Estimated by a model fitted to DFT

Calculations on a TaN(112̄0) (P6̄m2)/monoclinic MoO₂(100) stack with surrogate r2SCAN+rVV10 yield a work of separation W_sep of 3.45 J m-2. Calculations on a Pb(110)/Rh₂S₃(010) stack with surrogate r2SCAN+rVV10 (remark: this method failed a lab check: work of separation) yield a work of separation W_sep of 1.52 J m-2. Calculations on a Ta₂GaC(0001)/LaRu₂(111) stack with surrogate r2SCAN+rVV10 yield a work of separation W_sep of 3.29 J m-2. With surrogate r2SCAN+rVV10, we obtain for Pm-3n V3Sn(110) on Pm-3m YPt3(111) a work of separation W_sep of 4.67 J m-2. With surrogate r2SCAN+rVV10, we obtain for a Pt₃Si(111̄)/SmRh(110) stack a work of separation W_sep of 3.3 J m-2. Calculations on a ScTe(101̄3)/Pd(110) stack with surrogate r2SCAN+rVV10 yield a work of separation W_sep of 3.87 J m-2. Calculations on Cmmm Nb5B6(010) on Cmcm BaPdS2(110) with surrogate r2SCAN+rVV10 (remark: this method failed a lab check: work of separation) yield a work of separation W_sep of 2.44 J m-2. With surrogate r2SCAN+rVV10, we obtain for a CoSn₂(110)/Ba₃Nb₂O₈(0001) stack (remark: this method failed a lab check: work of separation) a work of separation W_sep of 0.54 J m-2. With surrogate r2SCAN+rVV10, we obtain for a ThNi₂(101̄0)/CuAl(101̄) stack a work of separation W_sep of 4.22 J m-2. With surrogate r2SCAN+rVV10, we obtain for a WSi₂(110)/PtSi(100) stack a work of separation W_sep of 3.03 J m-2. With surrogate r2SCAN+rVV10, we obtain for R-3m KYS2(0001) on F-43m InP(111)B a work of separation W_sep of 0.65 J m-2. With surrogate r2SCAN+rVV10, we obtain for Pm-3m TmTl(110) on P6/mmm CoSn(20-21) a work of separation W_sep of 2.21 J m-2. With surrogate r2SCAN+rVV10, we obtain for a CuAu(001)/GaP(100) stack (remark: this method failed a lab check: work of separation) a work of separation W_sep of 2.49 J m-2. With surrogate r2SCAN+rVV10, we obtain for R-3m PtCoO2(01-12) on Fm-3m PbS(110) (remark: this method failed a lab check: work of separation) a work of separation W_sep of 1.15 J m-2. With surrogate r2SCAN+rVV10, we obtain for a Sr₃As₄(110)/ZnIn₂Se₄(100) stack a work of separation W_sep of 0.94 J m-2. With surrogate r2SCAN+rVV10, we obtain for a V₂AlC(0001)/AgGaTe₂(101) stack (remark: this method failed a lab check: work of separation) a work of separation W_sep of 2.73 J m-2. With surrogate r2SCAN+rVV10, we obtain for P63/mmc WS2(0001) on R-3m RbSmS2(0001) a work of separation W_sep of 0.21 J m-2. Calculations on P-3m1 SrMg2As2(0001) on Fm-3m BaF2(111) with surrogate r2SCAN+rVV10 yield a work of separation W_sep of 1.21 J m-2. With surrogate r2SCAN+rVV10, we obtain for a TbPO₄(100)/Ca₃GeO(121) stack a work of separation W_sep of 1.17 J m-2. Calculations on a TiSi₂(010) (Fddd)/Y₂MoO₆(110) stack with surrogate r2SCAN+rVV10 (remark: this method failed a lab check: work of separation) yield a work of separation W_sep of 1.08 J m-2. Calculations on Sr(111) on LiAlO2(100) (γ-LiAlO2 structure) with surrogate r2SCAN+rVV10 (remark: this method failed a lab check: a work of adhesion's change between two substrates) yield a work of separation W_sep of 0.36 J m-2. With surrogate r2SCAN+rVV10, we obtain for P63/mcm Y5Si3(10-10) on P4/mmm SrNb4O6(001) a work of separation W_sep of 2.02 J m-2. With surrogate r2SCAN+rVV10, we obtain for an Ag(110)/Sc₂C(101̄0) stack a work of separation W_sep of 2.35 J m-2. With surrogate r2SCAN+rVV10, we obtain for a CrO₂(101)/PtCoO₂(011̄2) stack a work of separation W_sep of 1.84 J m-2.